Estimates, from a fitted model

For each compound: ML-estimated lattice parameter [Å]; ML-estimated thermal conductivity k [W/(m K)]
TiFeAgS4 [P-3m1] = 7.3, 1.0
intermetallic Cu₂.₉₁₉₇Ni₀.₀₂₉₅Al₀.₉₀₈₈Co₀.₁₄₂ [Fm-3m] = 6.7, 57
Cs₂SF₆ [Fm-3m] = 8.7, 0.73
lanthanum europium gallium sulfide (La₃EuGaS₇) [P6₃] = 10.7, 1.0
Ba5Al2In2IrO13Br [P63/mmc] = 6.27, 1.8
holmium zinc copper oxide (HoZn₄Cu₃O₁₂) [Im-3] = 8.3, 3.7
Cr₂GaC₀.₈N₀.₂ [P6₃/mmc] = 3.15, 4.8
intermetallic TbCoNi [Fd-3m] = 6.9, 11
silver selenide (AgSe₂) [P-3m1] = 6.07, 5.4
CuSbS [P2₁3] = 5.41, 2.2
AgZn2NbSe4 [P-42m] = 5.60, 1.5
intermetallic CoTl₂Ti₆ [P-62m] = 7.7, 7.7
MgNaO₉P₃ [P-6c2] = 7.3, 2.4
ScP₂Mn [Fm-3m] = 4.60, 10
strontium lead selenide (Sr₀.₂₂Pb₀.₇₈Se) [Fm-3m] = 6.30, 1.0
RbPt0.2Ge0.8F6 [R-3] = 8.3, 1.4